At the ML-RPBE level, the (100) surface of Ni3Ir2Zn [P-1] shows a H adsorption energy (RPBE) of -0.47 eV.

According to ML-RPBE, the (111) Ti7Nb2Zn2Ag4Ge12 surface [P4/mmm] has a C adsorption energy (RPBE) of 2.38 eV.

According to ML-RPBE, the (101) surface of Rb2MnCl4H2 [I4/mmm] has a N adsorption energy (RPBE) of 2.52 eV.

According to an ML model of the study of adsorption in HSE06 (starting from r2SCAN's structures), the (116) Zr6RuRh surface [I4/mmm] has an E_ads of NH3 (HSE06) of -1.20 eV.

At the ML-DFT (r2SCAN) level, the (210) ZrTa5In8Ga surface [P4mm] shows a r2SCAN-calculated oxygen adsorption energy ΔE_O of -2.08 eV.

At the ML-RPBE level, the (001) Na2MgAlGe2 surface [P-4m2] shows a C adsorption energy (RPBE) of 4.17 eV.

According to ML-DFT (r2SCAN), the (130) Ti3MgO surface [Cmcm] has a ΔE_CO* (r2SCAN) of -3.30 eV.

According to an ML model of the study of adsorption in HSE06+D4 (starting from r2SCAN+rVV10's structures), the (100) W(BO3)2 surface [C2/m] has a ΔE_C* (HSE06+D4) of 4.80 eV.

At the ML model of the study of adsorption in HSE06+D4 (starting from r2SCAN's structures) level, the (100) HfFeRhGa surface [F-43m] shows a ΔE_H* (HSE06+D4) of -0.96 eV.

According to an ML model of the study of adsorption in HSE06 (starting from r2SCAN's structures), the (100) BiPdSb surface [P213] has a DFT-HSE06 adsorption energy of atomic hydrogen of 0.25 eV.

According to ML-RPBE, the (114) TmCo2Ge2 surface [I4/mmm] has a N adsorption energy (RPBE) of -0.13 eV.

At the ML-RPBE level, the (10-13) PdAl2 surface [P-3m1] shows a S adsorption energy (RPBE) of -1.46 eV.

At the ML-RPBE level, the (001) surface of PtAg5 [C2/m] shows an O adsorption energy (RPBE) of 2.13 eV.

According to ML-DFT (r2SCAN), the (51-1) surface of Rh8Sc2Sb [C2/m] has a r2SCAN-calculated hydrogen adsorption energy ΔE_H of -0.92 eV.

According to ML-RPBE, a (102)-oriented surface of CrSi (chromium monosilicide) [Pmma] has a ΔE_CO* (RPBE) of -1.44 eV.

At the ML model of the study of adsorption in HSE06 (starting from r2SCAN's structures) level, the (010) SmPd2Ga surface [Pca21] shows a DFT-HSE06 adsorption energy of atomic sulfur of -2.28 eV.

At the ML-RPBE level, the (114) Pd3In surface [I4/mmm] shows an O adsorption energy (RPBE) of 1.54 eV.

At the ML-DFT (r2SCAN) level, the (01-18) O6Co7 surface [R-3m] shows a ΔE_OH* (r2SCAN) of -0.43 eV.

At the ML-RPBE level, the (121) surface of Ti3Y4Ge4 [Immm] shows an O adsorption energy (RPBE) of -3.19 eV.

According to ML-DFT (r2SCAN), the (112) surface of La2Ni4PtGe3 [P-4m2] has a ΔE_OH* (r2SCAN) of -1.30 eV.

According to an ML model of the study of adsorption in HSE06+D4 (starting from r2SCAN's structures), the (10-11) surface of Au2BiSb3 [R-3] has an E_ads of CO (HSE06+D4) of -0.45 eV.

According to ML-RPBE, the (01-12) surface of LiYbCu2P2 [P-3m1] has a ΔE_OH* (RPBE) of -0.79 eV.

At the ML-BEEF-vdW, on RPBE's structures level, the (110) La7Y19Mg7Si2C7 surface [P4/mmm] shows an adsorption energy ΔE_ads of CO calculated with the BEEF-vdW functional of -2.52 eV.

At the ML-BEEF-vdW, on RPBE's structures level, a (112)-oriented surface of AgTcO4 (silver pertechnetate) [I41/a] shows an adsorption energy ΔE_ads of CH3 calculated with the BEEF-vdW functional of 1.07 eV.